Estimates, from a fitted model

Columns: ML-estimated cell parameter c [Å]; ML-estimated thermal conductivity κ [W/(cm K)]; ML-estimated volume per atom [Å³]; ML-estimated bulk modulus B [gigapascals]; ML-estimated rigidity modulus [GPa]
BiOsNO (P4/nmm), 8.44 0.066 14.52 139 59
SmB3Cu (I4mm), 9.71 0.281 11.51 155 108
HoP2Ni10 (P4/nmm), 5.51 0.176 11.87 191 79
HoZnSn (P63mc), 7.61 0.113 22.7 69 45.8
Hg3Bi (P63/mmc), 6.21 0.140 25.6 36.2 7.1
BrCd (R-3m), 17.36 0.0120 29.4 21.6 8.9
N2IO (P43212), 8.30 0.0203 22.5 9.2 5.4
Sr2NiWSe6 (I4/m), 9.61 0.0074 23.7 53 18.9
SnH (P-3m1), 4.789 0.123 20.8 20.6 14.5
Ce3Ni7B2 (R-3m), 17.28 0.0293 13.73 133 49.9
LaTlPt (P6/mmm), 4.141 0.095 24.0 86 29.3
Gd6MgAl7Fe2Ge4 (P4/mbm), 4.949 0.0274 19.73 83 54
RbSnF6 (R-3), 9.20 0.0245 16.36 11.9 9.9
Zr0.89Hf0.11S0.97Se1.03 (P-3m1), 7.51 0.0469 23.9 36.6 24.6
Nd4Ti3O12 (R-3), 16.98 0.0210 12.14 169 82
VClC4O12 (P63mc), 9.32 0.0256 14.69 15.5 10.4
MgGe2ZnO6 (R-3), 13.46 0.058 10.18 170 80
Rb5La6AgSi27 (P31c), 10.27 0.097 23.1 59 34.0
Mg3SmRu2O9 (P63/mmc), 11.84 0.0317 10.96 154 71
Ta0.75Nb0.25BO4 (I41/amd), 5.97 0.140 8.93 285 158
TbLiGe (I4/mmm), 6.09 0.0278 20.4 64 50.0
KNbI6 (R-3), 16.90 0.0063 40.4 10.4 5.4
CaSrZn2Sn2 (P-3m1), 8.29 0.0184 25.8 43.7 31.6
La0.6Sm0.4Al1.05O0.96 (I41md), 13.90 0.076 18.59 96 53